Output of a DFT surrogate for real and hypothetical materials (not first-principles results).

a-Zr0.6Ac0.4O1.8/GaN interface by ML-r²SCAN with hybrid band edges (remark: a learned potential made the glass; this method failed a lab check) → electron barrier 1.61 eV
Co2ZnSiS4 (space group Pmn21), Co and Zn on each other's sites, charge: 0 by ML-r²SCAN → energy to exchange two nearby atoms 0.20 eV
(02-21)-oriented Lu3ScS6 surface (space group R3), from the bulk band edges by ML-HSE06 → ionization energy 6.72 eV
junction between GaAs0.875P0.125 and GaAs0.4375P0.5625, coherently strained to (001)-oriented GaAs by ML-HSE06 with spin–orbit coupling (remark: this method failed a lab check) → electron barrier from the first layer into the second 0.19 eV
amorphous Sb92Ta8 oxynitride with 23% N by ML-HSE06 (remark: a learned potential made the glass) → estimated gap with tail states 2.78 eV
(100)-oriented GdNiP2 surface (space group Cmcm) by ML-r²SCAN → work function 4.12 eV
(10-11)-oriented ReZn3 surface (space group P6_3/mmc) by ML-RPBE → adsorption energy of CO by RPBE -1.65 eV
(ClH4)2HAsO3·H2O (space group P2_1/c) by ML-r²SCAN+rVV10 → hole mass 8.7 m_e